Predictions of a model fitted to DFT for real and hypothetical materials (not first-principles results).

ML-r2SCAN with HSE06's shift gives Al–Si–Ta–O–N glass (15.3 at.% Al, 12 at.% Si, 9.1 at.% Ta, 50.8 at.% O and 12.7 at.% N) (remark: a learned potential made the glass; this method failed a lab check) an estimated Tauc gap of 4.24 eV.

ML-HSE06 gives Li6NiO4 (P4_2/nmc, no. 137) an estimated band gap E_g of 3.84 eV.

ML-r2SCAN predicts that Na8Ti3SnH24O24 (P-1, no. 2) has a high-frequency dielectric constant of 2.64.

ML-r2SCAN+rVV10 predicts that Sr2PaP3 (C2/c, no. 15) (remark: without LO-TO splitting) has a highest phonon wavenumber at q = 0 (without LO–TO splitting) of 320 1/cm.

ML-HSE06 with spin–orbit coupling predicts that the interface of In0.375Ga0.625As0.8125Sb0.1875 with In0.625Al0.375As0.75Sb0.25, strained to AlP0.25Sb0.75 (110) (remark: this method failed a lab check) has a valence-band offset (first layer minus the second layer) of 0.11 eV.

ML-HSE06 gives NaCuAl2Te4 (R3m, no. 160) an estimated band gap E_g of 0.58 eV.

an ML model of the study of a defect (r2SCAN, against HSE06's band edges, with one trapped carrier's self-interaction removed) predicts that the Al(Ge) defect in MgGa3GeN5 (Cmc2_1, no. 36) (remark: further charges may be stable) has a defect formation energy for a midgap Fermi level, minimized over the allowed atomic chemical potentials of 0.52 eV.

ML-r2SCAN predicts that the interface between crystalline Ti3MoN4 and amorphous SiO2 (remark: a learned potential made the glass) has a work of separation with slabs frozen at the interface geometry of 0.78 J/m^2.

ML-HSE06 gives F on O's site in Sr3AgBiO6 (R-3c) (remark: further charges may be stable) a transition level ε(0/+1) measured from the VBM of 2.14 eV.

ML-HSE06 gives Mo3H4F3NO (P2_1/c, no. 14) an estimated band gap E_g of 2.34 eV.

ML-r2SCAN gives Cs3GeSe3 (C2/c) a κ_L (avg., isotopically pure, 300 K, r2SCAN-BTE) of 0.310 W m⁻¹ K⁻¹.

ML-PBEsol gives the (111) surface of HfPdAs (F-43m) a specific surface energy of 0.85 J/m^2.

ML-r2SCAN gives Ir3RhCr (Cmcm, no. 63) an estimated band gap E_g of 0.00 eV.

ML-r2SCAN gives Y5AlFe2Co (Fd-3m, no. 227) a bulk elastic modulus of 62 GPa.

ML-r2SCAN predicts that SrPt2GaSi (P4/nmm, no. 129) has an estimated band gap E_g of 0.00 eV.

ML-r2SCAN+rVV10 predicts that GeTeSe glass (atomic ratio Ge:Te:Se = 10:57:33) (remark: a learned potential made the glass) has a Young's modulus (Y) of 17.3 GPa.